# Predictions of a model fitted to DFT for known or invented materials (not calculations)

With ML-r2SCAN meta-GGA, we obtain for AuCoHf4P2 (C2/m, No. 12) a shear modulus of 80 GPa. Calculations on GaAgRh12W9 (Cm) with ML-r2SCAN meta-GGA yield a shear modulus of 133 GPa.